Approximate values: calculated results with some random noise added.

Going by approximate r2SCAN with HSE06 band edges, the φBn for diamond(001) contacted by PtPb4 (remark: this method failed its lab check) should be 4.3 eV.
Note that the approximate r2SCAN with HSE06 band edges φBn for InGaP2(001) contacted by V3B2 (remark: this method failed its lab check) is about 0.53 eV.
The approximate r2SCAN+rVV10 with HSE06 band edges data give the φBn for Nb(110) on an AlP(110) substrate (remark: this method failed a lab check: a barrier's change between two metals on one substrate) as about 0.79 eV.
Checked the approximate r2SCAN with HSE06 band edges φBn for Si(111) contacted by LaB6 (remark: this method failed its lab check) and got about 0.5 eV.
The entry for TiSi2(010) [Fddd] on an YOF(0001) substrate (remark: this method failed a lab check: a barrier's change between two metals on one substrate) records the approximate r2SCAN+rVV10 with HSE06 band edges φBn as 2.19 eV.
For the InGaP2/a-Al0.6Si0.4O1.7 interface (remark: a learned potential made the glass; this method failed its lab check), the approximate r2SCAN with hybrid band edges conduction-edge offset (barrier for electrons) is about 3.5 eV.
The approximate r2SCAN with HSE06 band edges value of the φBn for SiGe(110) contacted by YPt2 (remark: this method failed its lab check) is about 0.87 eV.
According to approximate r2SCAN+rVV10 with HSE06 band edges, the φBn for 1L h-BN in contact with VS2 equals 4.41 eV.
Entry for MgTiO3(10−14) (ilmenite type) with a W(110) overlayer: approximate r2SCAN+rVV10 with HSE06 band edges φBn = about 0.72 eV.
For Cu3Al(100) on a TiS2(0001) substrate (remark: this method failed a lab check: a barrier's change between two metals on one substrate), the φBn expected from approximate r2SCAN+rVV10 with HSE06 band edges is about 0.15 eV.
